compound & symmetry & case & method & ionization potential (IP) [eV] \\
\hline
K2 Ni1 S2(1 0 1) & I4/mmm, #139 & from the bulk band edges & ML-r²SCAN+U & 3.94 \\